ML estimates for materials that may not exist:

ML-r2SCAN meta-GGA predicts that monoclinic BaS$_{4}$O$_{13}$ (C2/c) has an E$_{form}$ of -1.60 eV/atom.